orthorhombic ordered RbK0.5Li0.5S (Ibam) by ML-r²SCAN+rVV10 shifted to the HSE06 gap → estimated excess of the optical onset over the energy gap 0.148 eV
monoclinic Mn5SeO8 (C2/m), for T = 300 K by ML-r²SCAN+U → frequency ω at which the normalized cumulative κ_L reaches 90% 163 1/cm
trigonal CaCrBiIO8 (P312) by ML-r²SCAN shifted to the HSE06 gap → birefringence in the long-wavelength limit 0.224
a-Zn0.44In0.34Ba0.22O1.17 by ML-r²SCAN+rVV10 (remark: a learned potential made the glass) → ⟨CN_cation⟩ 5.00